- Tl2ZnF8 in C2/m: ML-r²SCAN+rVV10 mean electron mass 0.43 electron masses
- film of cubic LiF(100) on cubic MgSe(100): ML-r²SCAN+rVV10 (remark: this method failed a lab check) work of separation 0.34 J/m²
- largely disordered NbCu gate on a-Al2O3, with 4.5 interfacial O atoms per nm²: ML-r²SCAN (remark: a learned potential made the glass) unrelaxed work of separation 2.76 J/m²
- ScCo3GeIr in F-43m: ML-r²SCAN estimated band gap 0.00 eV